Machine-learning estimates, not calculations

ML-estimated r2SCAN+rVV10 gives P6/mmm ThNi2(0001) on Fm-3m Au(111) a work of separation (WoS) of 3.07 J/m².

ML-estimated r2SCAN+rVV10 predicts that HoS(100) with a WN(101̄2) overlayer has a work of separation (WoS) of 2.56 J/m².

ML-estimated r2SCAN+rVV10 predicts that Ta₃N₅(001) with a Ba₃SiO₅(112) overlayer has a work of separation (WoS) of 1.34 J/m².

ML-estimated r2SCAN+rVV10 gives RbDyO₂(101̄4) with an YAlO₃(001) overlayer a work of separation (WoS) of 1.19 J/m².

ML-estimated r2SCAN+rVV10 predicts that Fm-3m ScSe(100) on I4/mmm TiH2(101) has a work of separation (WoS) of 0.87 J/m².

ML-estimated r2SCAN+rVV10 gives body-centered cubic W(111) with a Sb(0001) overlayer a work of separation (WoS) of 2.89 J/m².

ML-estimated r2SCAN+rVV10 gives C2/m SrBi2O4(100) on Pmn21 Te2SO7(010) a work of separation (WoS) of 0.14 J/m².

ML-estimated r2SCAN+rVV10 gives ZrSi₂(021) with a PtCoO₂(112̄0) overlayer a work of separation (WoS) of 3.06 J/m².